Machine-learning estimates, not calculations

beta-Si3N4, Sn_Si-H_i complex by surrogate HSE06 => E_B (neutral) 0.37 eV
bixbyite In2O3, nearest-neighbor pair of an O vacancy and Mo substituting for In by ML-HSE06 => binding energy associated with Mo_In(+2) + v_O(+2) → Mo_In–v_O(+4) -1.27 eV
polar orthorhombic HfO2, nearest-neighbor pair of a N_i interstitial and an As_O substitution by ML-predicted HSE06 => binding energy (attraction positive) for As_O(+5) + N_i(+1) → As_O–N_i(+6) 0.64 eV
rutile SnO2, P on Sn's site next to a vacancy of Sn by ML-estimated HSE06 => binding energy (attraction positive) for P_Sn(+1) + v_Sn(0) + h⁺ → P_Sn–v_Sn(+2) 1.31 eV